ML estimates (not simulated directly)

[ML-r2SCAN shifted to the HSE06 gap] double perovskite LiNd2IrO6: linear absorption coefficient (direct transitions, 589 nm) = 19 per μm
[ML-r2SCAN shifted to the HSE06 gap] Ca9La3Gd12Al5O39 [Cm]: linear absorption coefficient (direct transitions, 589 nm) = 0 per μm
[ML-r2SCAN+rVV10 shifted to the HSE06 gap] NpBi4IO3F9 [R3m]: linear absorption coefficient (direct transitions, 589 nm) = 0 per μm
[ML-r2SCAN+rVV10 shifted to the HSE06 gap] KSrPS4 [P2_1/m, #11]: linear absorption coefficient (direct transitions, 589 nm) = 0 per μm
[ML-r2SCAN+rVV10 shifted to the HSE06 gap] Tl3LiTe2 [P2_1/c, #14]: linear absorption coefficient (direct transitions, 589 nm) = 20 per μm
[ML-r2SCAN+rVV10 shifted to the HSE06 gap] Fr2P3 [Fddd, #70]: linear absorption coefficient (direct transitions, 589 nm) = 10 per μm
[ML-r2SCAN+rVV10 shifted to the HSE06 gap] Mn2Pd3O8 [P2_13, #198]: linear absorption coefficient (direct transitions, 589 nm) = 6 per μm
[ML-r2SCAN shifted to the HSE06 gap+SOC] K2OsF8 [P4, #75]: linear absorption coefficient (direct transitions, 589 nm) = 0 per μm
[ML-r2SCAN shifted to the HSE06 gap] Cs5BiMo4O16 [C2/c, #15]: linear absorption coefficient (direct transitions, 589 nm) = 0 per μm
[ML-r2SCAN shifted to the HSE06 gap] Ca2BeS3 [Pnma, #62]: linear absorption coefficient (direct transitions, 589 nm) = 0 per μm
[ML-r2SCAN+U shifted to the HSE06 gap] MnCr3(KO4)6 [P1, #1]: linear absorption coefficient (direct transitions, 589 nm) = 0 per μm
[ML-r2SCAN+rVV10 shifted to the HSE06 gap] LiUBr2Cl4 [C2, #5]: linear absorption coefficient (direct transitions, 589 nm) = 0 per μm
[ML-r2SCAN shifted to the HSE06 gap] Ba8Al8O19 [Cm, #8]: linear absorption coefficient (direct transitions, 589 nm) = 0 per μm
[ML-r2SCAN+U shifted to the HSE06 gap] MgCoN4O12 [C2/c, #15]: linear absorption coefficient (direct transitions, 589 nm) = 0 per μm
[ML-r2SCAN+rVV10 shifted to the HSE06 gap] C6H14F2MoNb2O4 [C2/c, #15]: linear absorption coefficient (direct transitions, 589 nm) = 0 per μm
[ML-r2SCAN shifted to the HSE06 gap] LiTaWO6 [P-421m]: linear absorption coefficient (direct transitions, 589 nm) = 0 per μm